A fitted model's guesses for known or invented materials

Calculations on a-(Lu2O3)0.449(HfO2)0.478(TiO2)0.072 with ML-r²SCAN (remark: a learned potential made the glass) yield a static dielectric constant of 17.0.
Calculations on amorphous Zr67Ca17Ge16 with ML-r²SCAN (remark: a learned potential made the glass) yield a density of 5.30 g/cm³.
Calculations on monolayer WSSe (Se side down) on Ru(0001) with ML-r2SCAN+rVV10 yield a unrelaxed work of separation of 1.27 J/m².
Calculations on CuBa2LiP2 (space group P-6m2) with ML-r²SCAN yield a mean linear thermal expansion at 300 K of 15.6 ppm/K.
Calculations on As in Rh at 600 K with ML-r²SCAN yield a free energy of segregation to grain boundaries of -0.87 eV.
Calculations on the (001) face of Ni5Sc2LaGe2B (space group P4/mmm) with ML-BEEF-vdW, on RPBE's structures yield an adsorption energy of H by BEEF-vdW of -0.30 eV.
With ML-r²SCAN, we obtain for the point defect Va_Ni^{×} in PdNi6V2 (space group I-43m) (Ni-rich) a formation energy of 1.53 eV.
Calculations on Pnma GeS(001) on Fm-3m Cu(111) with ML-r2SCAN+rVV10 (remark: this method failed a lab check) yield a work of separation of 1.26 J/m².